Machine-learning estimates, not calculations

estimated HSE06 gives As on O's site next to F on O's site in monoclinic HfO2 a binding energy evaluated at the conduction band's bottom of 0.83 eV.

ML-estimated HSE06 gives Se at a site normally held by N paired with one Y atom in place of a host B atom at nearest-neighbour distance in bulk hexagonal BN a binding energy of the neutral pair of 1.64 eV.

ML-estimated HSE06 gives a complex of a Sr atom occupying a Hf site and a vacancy on the Zr site in HfZrO4 (space group Pc) (an ordered alloy) a binding energy (positive if they attract) (Sr_Hf(0) + v_Zr(0) → Sr_Hf–v_Zr(0)) of 1.81 eV.

ML-HSE06 gives a complex of a Ga_Si substitution and Sn replacing a Si atom in low quartz (SiO2) a binding energy (attraction positive) for Ga_Si(-1) + Sn_Si(-1) → Ga_Si–Sn_Si(-2) of -1.11 eV.

ML-HSE06 predicts that substitutional tin on the gallium sublattice next to tungsten on the gallium site in zinc-blende GaAs (space group F-43m) has a defect-pair binding energy for Sn_Ga(+1) + W_Ga(-1) → Sn_Ga–W_Ga(0) of 0.31 eV.

ML-HSE06 predicts that the Mg-on-Ga substitution directly beside interstitial Be in monoclinic Ga2O3 has a stabilization energy of the pair in Mg_Ga(-1) + Be_i(+2) → Mg_Ga–Be_i(+1) of 1.16 eV.

ML-HSE06 predicts that the nearest-neighbour pair of a single Na atom replacing Ga and Nb at a site normally held by Ga in wurtzite GaN (space group P63mc) has a stabilization energy of the pair in Na_Ga(-2) + Nb_Ga(+2) → Na_Ga–Nb_Ga(0) of 2.15 eV.

ML-estimated HSE06 predicts that a complex of the Mn_Mo substitutional defect and substitutional Zn on the Mo site at nearest-neighbour separation in 2H-MoS2 (space group P63/mmc) has a binding energy when E_F lies at the conduction band's bottom of -0.24 eV.

estimated HSE06 gives a complex of Br at an O site and a Cu_i interstitial in alpha-Al2O3 (space group R-3c) a binding energy (positive if they attract) (Fermi level at mid-gap) of 0 eV.

surrogate HSE06 predicts that the nearest-neighbour configuration of the Be interstitial and the Al_Y substitutional defect in cubic Y2O3 (space group Ia-3) has a pair binding energy for a Fermi level at the conduction band's bottom of 0.71 eV.

surrogate HSE06 gives the Ti_Ge substitutional defect paired with the Nb-on-Ge substitution at nearest-neighbour distance in α-quartz GeO2 (space group P3121) an association energy for Nb_Ge(+1) + Ti_Ge(0) → Nb_Ge–Ti_Ge(+1) of 0.17 eV.

ML-estimated HSE06 predicts that substitutional Ag on the Zn sublattice paired with the O vacancy in wurtzite ZnO has a binding energy evaluated at mid-gap of 1.71 eV.

ML-HSE06 predicts that a single Mn interstitial with a single Sb atom replacing Si as its nearest neighbour in diamond cubic Si (space group Fd-3m) has a complex binding energy for total charge 0 of 0.2 eV.

ML-predicted HSE06 gives Na substituting for Si as a nearest neighbour of the C-on-Si substitution in beta-Si3N4 a neutral-state association energy of 1.95 eV.

ML-predicted HSE06 gives a nearest-neighbor pair of substitutional Na on the Zr sublattice and Ga on the Zr site in monoclinic ZrO2 a binding energy (positive if they attract) (Ga_Zr(0) + Na_Zr(-1) → Ga_Zr–Na_Zr(-1)) of 1.17 eV.

surrogate HSE06 predicts that the P_Si-Zn_Si pair in 3C-SiC has a binding energy for P_Si(+1) + Zn_Si(0) → P_Si–Zn_Si(+1) of 0.19 eV.